A fitted model's guesses for known or invented materials.

At the ML-r2SCAN+rVV10 with HSE06 band edges level, monolayer BiOBr on Ni(111) (remark: this method failed a lab check) shows a barrier height ΦBn of -0.49 eV.

At the ML-r2SCAN+rVV10 with HSE06 band edges level, the single-layer α-In2Se3 (tetrahedral In down)/PtTe interface (remark: this method failed a lab check) shows a barrier height ΦBn of 0.75 eV.

At the ML-r2SCAN+rVV10 with HSE06 band edges level, monolayer h-BN on PtTe2 (remark: this method failed a lab check) shows a barrier height ΦBn of 3.18 eV.

According to ML-r2SCAN+rVV10 with HSE06 band edges, the single-layer MoSi2N4/NbSe2 interface (remark: this method failed a lab check) has a barrier height ΦBn of 1.90 eV.

At the ML-r2SCAN+rVV10 with HSE06 band edges level, the single-layer MoTe2/AuAl2(111) interface (remark: this method failed a lab check) shows a barrier height ΦBn of 0.54 eV.

According to ML-r2SCAN+rVV10 with HSE06 band edges, the single-layer MoS2/Y(10-10) interface (remark: this method failed a lab check) has a barrier height ΦBn of 0.64 eV.

According to ML-r2SCAN+rVV10 with HSE06 band edges, the single-layer WSe2/HfTe2 interface (remark: this method failed a lab check) has a barrier height ΦBn of 1.35 eV.

At the ML-r2SCAN+rVV10 with HSE06 band edges level, monolayer phosphorene on Ru(10-11) (remark: this method failed a lab check) shows a barrier height ΦBn of 0.55 eV.

At the ML-r2SCAN+rVV10 with HSE06 band edges level, the single-layer ZrSe3/Nb(100) interface (remark: this method failed a lab check) shows a barrier height ΦBn of 0.15 eV.

At the ML-r2SCAN+rVV10 with HSE06 band edges level, the single-layer Bi2Te3/NbSe2 interface (remark: this method failed a lab check) shows a barrier height ΦBn of 0.37 eV.

At the ML-r2SCAN+rVV10 with HSE06 band edges level, the single-layer MoSSe (Se side down)/Ru(10-10) interface (remark: this method failed a lab check) shows a barrier height ΦBn of 0.96 eV.

At the ML-r2SCAN+rVV10 with HSE06 band edges level, the single-layer PtSe2/Fe(110) interface (remark: this method failed a lab check) shows a barrier height ΦBn of 1.15 eV.

According to ML-r2SCAN+rVV10 with HSE06 band edges, the single-layer PdS2/VSe2 interface (remark: this method failed a lab check) has a barrier height ΦBn of 1.17 eV.

At the ML-r2SCAN+rVV10 with HSE06 band edges level, monolayer PtS2 on Cu(111) (remark: this method failed a lab check) shows a barrier height ΦBn of 1.02 eV.

At the ML-r2SCAN+rVV10 with HSE06 band edges level, the single-layer InSe/NiAl(110) interface (remark: this method failed a lab check) shows a barrier height ΦBn of 0.49 eV.

According to ML-r2SCAN+rVV10 with HSE06 band edges, monolayer SnS on ZrTe2 (remark: this method failed a lab check) has a barrier height ΦBn of 1.76 eV.